Estimates, from a fitted model

For each compound: ML-estimated energy gap [eV]; ML-estimated Young's modulus [GPa]; ML-estimated volume per atom [Å³ per atom]; ML-estimated formation enthalpy [eV/atom]; ML-estimated thermal conductivity [W/(cm K)]
SnSe0.98Cl0.02 = 0.90, 45.5, 27, -0.45, 0.0142
LiNiPSe$_4$ = 1.20, 41.2, 22, -0.51, 0.0225
Sn$_3$TeS$_6$ = 1.65, 41.2, 25, -0.45, 0.0144
HCl0.99Br0.01 = 8.49, 7.7, 20, -0.61, 0.0208
SrAg$_2$Sn$_{0.96}$Si$_{0.04}$Se$_4$ = 1.27, 36.5, 27, -0.77, 0.00477
Y(CuS)$_3$ = 1.67, 89, 17.7, -1.0, 0.0133
InN$_{0.96}$Ge$_{0.04}$ = 1.01, 149, 15.3, -0.08, 0.413
Cu3Bi2TeO9 = 1.83, 121, 12.6, -1.1, 0.0202
Hf$_{0.5}$Ti$_{0.5}$Cr$_2$O$_8$ [#31] = 2.04, 64, 15.3, -2.2, 0.0308
Ag$_2$Mo$_2$O$_{11}$Se$_2$ = 3.04, 48.5, 14.0, -1.3, 0.0109
Bi$_4$Cl$_3$O$_4$F = 3.36, 76, 17.6, -1.5, 0.0099
K3Ta2Ge0.7As0.3Se11 = 1.56, 24.7, 28, -0.8, 0.0064
AsILi$_6$O$_5$ = 5.03, 75, 12.7, -2.0, 0.0215
GdAl$_3$Cd$_3$HgS$_{10}$ = 2.94, 52, 23, -1.2, 0.0095
LiHg$_2$SbTe$_3$Se$_8$ = 1.33, 30.9, 28, -0.24, 0.00425
Cr$_2$H$_4$N = 1.82, 101, 8.0, -0.20, 0.070
K$_{0.8}$Cs$_{0.2}$NbS$_2$O$_7$ = 3.66, 44.7, 15.3, -2.0, 0.0170
Sr$_2$PrSbO$_6$ = 3.94, 161, 14.7, -3.0, 0.0208
Lu$_{0.4}$Tm$_{0.6}$VO$_4$ = 3.64, 145, 12.9, -3.2, 0.063
Cs2DyAg3Te4 = 1.55, 33.1, 33, -0.9, 0.00392
MnAl$_2$SeO$_3$ = 3.70, 119, 14.3, -2.6, 0.0387
Ti$_6$Zn$_6$H$_{12}$O$_{24}$ = 3.59, 122, 9.2, -2.1, 0.0188
BaCd$_2$Ge$_2$O$_7$ = 3.53, 83, 14.8, -2.0, 0.0203
MgEr2CuO5 = 2.42, 187, 11.8, -3.1, 0.0323
CsIn$_2$Se$_3$I = 2.35, 21.9, 36, -0.9, 0.0052
Cu$_2$Zn$_{0.97}$Cd$_{0.03}$SiSe$_4$ [#31] = 2.21, 75, 21, -0.52, 0.0168
Al(ClO$_3$)$_3$ = 7.41, 38.4, 14.0, -0.54, 0.0278
CaIn$_2$Ge$_4$Ir$_4$ = 0.26, 168, 18.4, -0.51, 0.0325
K2NbAgSe4 = 2.15, 19.7, 30, -1.0, 0.0079
LiLaS2 = 3.08, 75, 22, -2.1, 0.0184